Approximate values from a learned model for known or invented materials:

ML-DFT (r2SCAN) gives YSe (yttrium monoselenide) in P6_3/mmc, No. 194 an interband ε2 (5 eV) of 5.79.

ML-DFT (r2SCAN) gives Zn7Zr2 in P-31m an interband ε2 (5 eV) of 9.5.

ML-DFT (r2SCAN) gives ScSi3 in Cmcm, No. 63 an interband ε2 (5 eV) of 11.9.

ML-DFT (r2SCAN) gives Zr2Si4Pb in R-3m an interband ε2 (5 eV) of 12.6.

ML-DFT (r2SCAN) predicts that La2Pd3SSb4 in P-4m2, No. 115 has an interband ε2 (5 eV) of 7.64.

ML-DFT (r2SCAN) gives PPd2Tl in Cmcm, No. 63 an interband ε2 (5 eV) of 6.73.

ML-DFT (r2SCAN) gives Co5La2MnPb6Zn4 in Cm, No. 8 an interband ε2 (5 eV) of 8.15.

ML-DFT (r2SCAN) predicts that As2DyNi2 in I4/mmm, No. 139 has an interband ε2 (5 eV) of 8.8.

ML-DFT (r2SCAN) predicts that Al2Au3CuZr2 in P3m1, No. 156 has an interband ε2 (5 eV) of 9.7.

ML-DFT (r2SCAN) gives Ba3Hg8Sn3 in Imm2, No. 44 an interband ε2 (5 eV) of 4.21.

ML-r2SCAN+rVV10 gives BaCaS in R3m, No. 160 an interband ε2 (5 eV) of 3.04.

ML-DFT (r2SCAN) gives AgPb2 in I4/mmm, No. 139 an interband ε2 (5 eV) of 3.51.

ML-DFT (r2SCAN) gives ZrMoSi in P-62m an interband ε2 (5 eV) of 10.0.

ML-DFT (r2SCAN) gives C5Co6Hf3Ru3Zn5 in P4/mmm, No. 123 an interband ε2 (5 eV) of 10.3.

ML-DFT (r2SCAN) predicts that Au2HoSi2 in I4/mmm, No. 139 has an interband ε2 (5 eV) of 7.47.

ML-DFT (r2SCAN) predicts that Na3Pt8Sr5Zn10 in C2, No. 5 has an interband ε2 (5 eV) of 4.00.